ML-HSE06, on the structure from r2SCAN+rVV10 gives Fe$_2$Pt$_2$O$_7$ in No. 227 a high-frequency dielectric constant of 7.43.
ML-HSE06 hybrid DFT gives Th$_2$CCl$_3$ in No. 12 a high-frequency dielectric constant of 6.60.
ML-HSE06 hybrid DFT gives SnSbO$_3$F in No. 82 a high-frequency dielectric constant of 3.84.
ML-r2SCAN meta-GGA gives CaYAuS$_3$ in No. 63 a high-frequency dielectric constant of 6.74.
ML-HSE06 hybrid DFT gives Cs$_4$CuTi$_2$O$_7$ in No. 2 a high-frequency dielectric constant of 3.02.
ML-r2SCAN meta-GGA predicts that Rb2HfW3O12 in R-3m has a clamped-ion permittivity ε$_∞$ computed with the r2SCAN functional of 4.63.
ML-r2SCAN and r2SCAN+rVV10 gives Rb2Cr2US6 in No. 2 a high-frequency dielectric constant of 5.93.
ML-HSE06 hybrid DFT predicts that SrMg5W2O12 in R3 has a high-frequency dielectric constant of 3.67.
ML-r2SCAN meta-GGA gives LaOF in I41md a clamped-ion permittivity ε$_∞$ computed with the r2SCAN functional of 3.36.
ML-r2SCAN and r2SCAN+rVV10 gives K$_4$ZnP$_2$ in No. 166 a high-frequency dielectric constant of 4.23.
ML-r2SCAN meta-GGA gives Ba$_6$In$_3$GaS$_2$O$_{10}$ in No. 121 a high-frequency dielectric constant of 4.30.
ML-HSE06 hybrid DFT predicts that Tl$_3$CaMg$_3$AlF$_{14}$ in No. 166 has a high-frequency dielectric constant of 2.53.
ML-r2SCAN meta-GGA predicts that Li$_5$InS$_4$ in No. 13 has a clamped-ion permittivity ε$_∞$ computed with the r2SCAN functional of 4.33.
ML-r2SCAN meta-GGA gives La$_3$NbO$_7$ in No. 2 a high-frequency dielectric constant of 4.64.
ML-r2SCAN and HSE06 predicts that Ba$_5$V$_3$O$_{13}$ in No. 176 has a high-frequency dielectric constant of 3.29.
ML-r2SCAN meta-GGA gives HgCdBe3Se5 in P21 a clamped-ion permittivity ε$_∞$ computed with the r2SCAN functional of 6.57.
ML-HSE06, on the structure from r2SCAN+U predicts that brandtite (Ca$_2$Mn(AsO$_4$)$_2$·2H$_2$O) has a high-frequency dielectric constant of 2.85.
ML-r2SCAN meta-GGA gives BiAlF$_6$ in No. 166 a clamped-ion permittivity ε$_∞$ computed with the r2SCAN functional of 2.52.
ML-r2SCAN meta-GGA gives CuSiGeO$_5$ in No. 11 a high-frequency dielectric constant of 3.16.
ML-HSE06 hybrid DFT gives CaFeAl4O8 in Cm a high-frequency dielectric constant of 3.20.
ML-r2SCAN meta-GGA gives Na$_3$TaSe$_4$ in No. 217 a high-frequency dielectric constant of 5.26.
ML-r2SCAN meta-GGA gives Ga$_7$Si$_8$AsO$_{28}$ in No. 1 a clamped-ion permittivity ε$_∞$ computed with the r2SCAN functional of 3.08.
ML-r2SCAN meta-GGA predicts that TeSe in No. 152 has a clamped-ion permittivity ε$_∞$ computed with the r2SCAN functional of 17.4.
ML-HSE06 hybrid DFT predicts that CaAlF5 in P21/c has a high-frequency dielectric constant of 1.94.
ML-HSE06 hybrid DFT gives U$_3$Y$_2$Ge$_3$N$_{12}$ in No. 1 a high-frequency dielectric constant of 7.39.
ML-HSE06 hybrid DFT predicts that TlFeI$_3$ in No. 62 has a high-frequency dielectric constant of 5.67.
ML-r2SCAN meta-GGA gives Ca$_6$TiO$_8$ in No. 225 a high-frequency dielectric constant of 3.54.
ML-r2SCAN meta-GGA predicts that In$_2$Zn$_4$O$_9$ in No. 165 has a clamped-ion permittivity ε$_∞$ computed with the r2SCAN functional of 6.50.
ML-r2SCAN meta-GGA gives C$_5$H$_5$N$_3$O$_4$ in No. 14 a high-frequency dielectric constant of 2.93.
ML-r2SCAN meta-GGA predicts that Ca3CdCl6O in Cmcm has a high-frequency dielectric constant of 3.15.
ML-r2SCAN and r2SCAN+rVV10 gives BAs4C in R3 a high-frequency dielectric constant of 10.4.
ML-HSE06 hybrid DFT predicts that SeS (selenium monosulfide) in No. 5 has a high-frequency dielectric constant of 6.08.